Surrogate-model predictions

According to ML-predicted hybrid DFT (HSE06), Sn_Hf–H_i in monoclinic hafnium oxide [P21/c, No. 14] (remark: shallow levels aren't counted) has a trap level Et − Ev (−/+) of 3.9 eV.